A fitted model's guesses for real and hypothetical materials (not first-principles results).

We ran ML-r²SCAN with hybrid band edges on the ML WSe2–amorphous ZrO2 interface (remark: a learned potential made the glass; this method failed a lab check) and found that its conduction band offset (CBO, the insulator relative to the semiconductor) is 1.04 eV. We ran ML-r2SCAN meta-GGA on the (0 1 0) face of Dy4B4O11F2 [C2/c] and found that its surface energy per unit area is 1.10 J m⁻².